Estimates, from a fitted model

For each compound: ML-estimated enthalpy of formation ΔH_f [eV atom⁻¹]; ML-estimated mean atomic volume [Å³]; ML-estimated Young modulus [GPa]
Ca₀.₉₇Sr₀.₀₃Ni₅ is -0.14 13.80 160
TlCrAs2 is -0.14 21.2 69
KZr₂CdCl₁₁ is -2.00 27.7 22
Zn₀.₅₁Co₀.₄₉O is -1.54 10.42 160
ZrZn₄ is -0.33 16.12 150
Ba2Nd2Ti2Cu2Te11 is -1.18 29.7 56
Co5Cu2 is 0.03 11.25 190
InBr₄ is -0.87 34.7 14